Sc₂Mg₂Te₅ in C2/c, #15 | ML-r²SCAN | r2SCAN-calculated ε_inf 9.6
W₃Rh₄Re in P6̄c2, #188 | ML-PBEsol with spin–orbit coupling | resistivity ρ at 300 K 21.1 μΩ cm